Surrogate-model predictions for known or invented materials.

ML-r²SCAN run on NaInTeO₃ [P3̄, trigonal] finished: E_form = -1.4 eV per atom
ML-r²SCAN+rVV10 run on Zn2NBr [Pbca], (001) surface finished: valence band maximum below the vacuum level = 5.9 eV
ML-r²SCAN+rVV10 run on cubic yttrium hexaboride (110)/tetragonal Sr₄As₂O(001) junction (remark: this method failed a lab check) finished: work of separation W_sep = 1.5 J m⁻²
ML-r²SCAN run on intermetallic TiCoRhGa(111) surface [F4̄3m, cubic] finished: workfunction = 4.0 eV
ML-r²SCAN+rVV10 with HSE06 band edges run on orthorhombic lanthanum scandate (001) on a monoclinic Sb₂AsS₂(201̄) substrate finished: valence band offset ΔE_v (positive if lower in the substrate) = -2.7 eV
ML-r²SCAN run on Ca₂HfMgGe₄S₁₂ [I4/mmm, tetragonal] finished: electronic contribution to the dielectric constant from r2SCAN = 5.8
ML-r²SCAN+U and HSE06 run on CuHg₂Mo₃O₁₂ (copper mercury molybdenum oxide) [Pmm2, orthorhombic] finished: electronic part of the relative permittivity (ε_el) = 4.1
ML-r²SCAN run on Sr₂BaUO₆ (strontium barium uranium oxide) [P2₁/c, monoclinic] finished: total (electronic + ionic) dielectric constant = 15
ML-r²SCAN run on amorphous (Al₀.₆₃La₀.₃₇)₂O₃ (remark: a learned potential made the glass) finished: static dielectric constant = 15
ML-r²SCAN+rVV10 with HSE06 band edges run on fcc platinum(100)/orthorhombic Cd₂GeAs₄(100) interface (remark: this method failed a lab check) finished: electron barrier height = 0.5 eV
ML-r²SCAN+rVV10 run on TlAgSn2Cl6 [R3] finished: electron band mass = 1.4 mₑ
ML-r²SCAN+rVV10 run on Mg₂Zn₂TeSe₃(301̄) surface [C2, monoclinic], from the bulk band edges finished: valence band maximum below the vacuum level = 6.1 eV
ML-HSE06 run on Ca₄Ga₆O₁₂Se [I4̄3m, cubic] finished: estimated energy band gap = 4.0 eV
ML-r²SCAN run on LaIrGa6 [P4/mmm] finished: K_0 = 98 GPa
ML-r²SCAN run on V₅Mn₄C₂ (vanadium manganese carbide) [I4/mmm, tetragonal] finished: E_form = -0.3 eV per atom
an ML model of a learned potential run on amorphous Si-Sr-Ti-O (cation ratio Si:Sr:Ti = 67:25:8) finished: specific mass = 2.9 g/cm3